Surrogate-model predictions

Q: What does ML-HSE06 give for a nearest-neighbor Fe_i–Cl_Se pair in zinc-blende ZnSe (remark: shallow levels aren't counted)?
A: The transition level below conduction band (+3/+2) is 2.4 eV.

Task: estimate the surrogate HSE06 result for a nearest-neighbor Li_Zn–Ca_Zn pair in InGaZnO4 (IGZO) (space group #10) (ordered alloy phase) (remark: shallow levels aren't counted).
Answer: transition level below conduction band (+1/0) 2.67 eV

Q: What does surrogate HSE06 give for a nearest-neighbor Ta_Ga–Fe_Ga pair in zinc-blende gallium(III) arsenide (space group #216) (remark: shallow levels aren't counted)?
A: The transition level below conduction band (+1/0) is 0.47 eV.

Task: estimate the ML-HSE06 result for a nearest-neighbor V_Zr–Ta_Zr pair in ordered Hf0.5Zr0.5O2 (space group #7) (ordered alloy phase) (remark: shallow levels aren't counted).
Answer: transition level below conduction band (0/-1) 3.87 eV

Task: estimate the ML-HSE06 result for a nearest-neighbor F_i–Si_Mo pair in 2H-molybdenum(IV) sulfide (remark: shallow levels aren't counted).
Answer: transition level below conduction band (-1/-2) 0.55 eV

Task: estimate the estimated HSE06 result for a nearest-neighbor Ni_i–Se_O pair in beta-gallia (space group #12) (remark: shallow levels aren't counted).
Answer: transition level below conduction band (+6/+4) 4 eV

Q: What does ML-estimated HSE06 give for a nearest-neighbor Y_La–As_O pair in hexagonal lanthanum(III) oxide (remark: shallow levels aren't counted)?
A: The transition level below conduction band (+5/+3) is 3.54 eV.

Task: estimate the estimated HSE06 result for a nearest-neighbor P_Si–N_Si pair in 4H-silicon carbide (remark: shallow levels aren't counted).
Answer: transition level below conduction band (+1/0) 1.25 eV

Task: estimate the ML-estimated HSE06 result for a nearest-neighbor Se_N–S_N pair in hexagonal boron nitride (remark: shallow levels aren't counted).
Answer: transition level below conduction band (0/-1) 0.03 eV

Q: What does ML-estimated HSE06 give for a nearest-neighbor Na_i–Nb_Ti pair in rutile titania (space group #136) (remark: shallow levels aren't counted)?
A: The transition level below conduction band (+2/+1) is 0.23 eV.

Task: estimate the surrogate HSE06 result for a nearest-neighbor W_Zr–Ta_Zr pair in monoclinic zirconium oxide (space group #14) (remark: shallow levels aren't counted).
Answer: transition level below conduction band (+3/+2) 2.39 eV

Task: estimate the surrogate HSE06 result for N on O's site next to interstitial O in ceria (CeO2) (space group Fm-3m) (remark: shallow levels aren't counted).
Answer: transition level below conduction band (+3/+1) 1.68 eV

Q: What does ML-estimated HSE06 give for a nearest-neighbor Zr_Ca–Nb_Ca pair in CaF2 (calcium fluoride) (space group #225) (remark: shallow levels aren't counted)?
A: The transition level below conduction band (-1/-2) is 0.31 eV.

Task: estimate the ML-HSE06 result for a nearest-neighbor Zn_Al–Ba_Al pair in wurtzite aluminum nitride (remark: shallow levels aren't counted).
Answer: transition level below conduction band (-1/-2) 3.21 eV

Q: What does ML-HSE06 give for a nearest-neighbor H_i–C_In pair in bixbyite indium sesquioxide (remark: shallow levels aren't counted)?
A: The transition level below conduction band (+2/+1) is 0.1 eV.

Task: estimate the ML-estimated HSE06 result for a nearest-neighbor Zn_Si–Ta_Si pair in sinoite (disilicon dinitride oxide) (remark: shallow levels aren't counted).
Answer: transition level below conduction band (-1/-2) 0.87 eV

Q: What does surrogate HSE06 give for a nearest-neighbor F_i–Sb_Al pair in alpha-aluminium oxide (space group #167) (remark: shallow levels aren't counted)?
A: The transition level below conduction band (+1/-1) is 3.18 eV.

Task: estimate the ML-HSE06 result for a nearest-neighbor Na_i–Ag_Zn pair in sphalerite (zinc(II) sulfide) (remark: shallow levels aren't counted).
Answer: transition level below conduction band (+1/0) 3.18 eV

Task: estimate the ML-estimated HSE06 result for Y on Ge's site next to interstitial H in rutile GeO2 (space group P42/mnm) (remark: shallow levels aren't counted).
Answer: transition level below conduction band (+1/0) 3.39 eV

Q: What does ML-predicted HSE06 give for Mn on B's site next to a vacancy of B in cubic BAs (space group F-43m) (remark: shallow levels aren't counted)?
A: The transition level below conduction band (-2/-3) is 0.18 eV.

Q: What does ML-estimated HSE06 give for Be on La's site next to Ge on La's site in rhombohedral LaAlO3 (space group R-3c) (remark: shallow levels aren't counted)?
A: The transition level below conduction band (+2/+1) is 4.73 eV.

Task: estimate the surrogate HSE06 result for O on Te's site next to Zr on Cd's site in zinc-blende CdTe (space group F-43m) (remark: shallow levels aren't counted).
Answer: transition level below conduction band (+2/0) 0.19 eV

Q: What does surrogate HSE06 give for a nearest-neighbor F_i–C_O pair in wurtzite zinc(II) oxide (space group #186) (remark: shallow levels aren't counted)?
A: The transition level below conduction band (+2/+1) is 1.4 eV.

Q: What does ML-HSE06 give for C on O's site next to Si on Y's site in cubic Y2O3 (space group Ia-3) (remark: shallow levels aren't counted)?
A: The transition level below conduction band (+3/+2) is 2.42 eV.

Task: estimate the ML-estimated HSE06 result for a nearest-neighbor C_i–Sc_Ga pair in hexagonal gallium(III) nitride (remark: shallow levels aren't counted).
Answer: transition level below conduction band (+1/0) 1.41 eV

Q: What does ML-estimated HSE06 give for the vacancy paired with substitutional vanadium in silicon-I (remark: shallow levels aren't counted)?
A: The transition level below conduction band (+1/0) is 1.07 eV.

Q: What does ML-predicted HSE06 give for a nearest-neighbor Mn_i–Sn_C pair in diamond (carbon) (remark: shallow levels aren't counted)?
A: The transition level below conduction band (0/-1) is 0.43 eV.

Task: estimate the ML-HSE06 result for a nearest-neighbor Zn_W–Na_W pair in tungstenite (tungsten disulphide) (space group #194) (remark: shallow levels aren't counted).
Answer: transition level below conduction band (-2/-3) 0.26 eV

Task: estimate the ML-predicted HSE06 result for Be on Sn's site next to interstitial Cr in rutile SnO2 (space group P42/mnm) (remark: shallow levels aren't counted).
Answer: transition level below conduction band (+1/0) 0.42 eV

Q: What does ML-estimated HSE06 give for a nearest-neighbor Li_i–Cu_i pair in baddeleyite-type hafnium dioxide (remark: shallow levels aren't counted)?
A: The transition level below conduction band (+4/+3) is 5.23 eV.

Q: What does ML-estimated HSE06 give for Ga on Si's site next to Sc on Ge's site in zinc-blende SiGe (space group F-43m) (an ordered alloy) (remark: shallow levels aren't counted)?
A: The transition level below conduction band (-1/-2) is 0.64 eV.

Q: What does ML-estimated HSE06 give for a nearest-neighbor N_i–Li_i pair in alpha-quartz silicon dioxide (space group #154) (remark: shallow levels aren't counted)?
A: The transition level below conduction band (+2/+1) is 6.71 eV.